Within ML-LDA, Hf2Sc6In3Co2Pd10 (P3m1) is found to have a compression modulus of 151 GPa.

Within ML-r²SCAN, BeGa$_2$GeAs$_4$ (I$\bar{4}$2m) is found to have a compression modulus of 75 GPa.

ZrClS (C2/m) was studied in ML-GGA-PBEsol, where its compression modulus equals 28.9 GPa.

Within ML-r²SCAN, Y$_9$Sc$_3$In$_8$N$_{20}$ (R$\bar{3}$m) is found to have a compression modulus of 160 GPa.

Ba$_4$CeTaCoO$_{10}$ (C2/m) was studied in ML-r2SCAN+U, where its compression modulus equals 122 GPa.

Within ML-r²SCAN, VRuRh5Pd (Immm) is found to have a compression modulus of 267 GPa.

Na2Ni(GeN)4·3H2O (P-1) was studied in ML-r²SCAN, where its compression modulus equals 29.6 GPa.

Within ML-r2SCAN+rVV10, IrV2O7 (Pnma) is found to have a compression modulus of 67 GPa.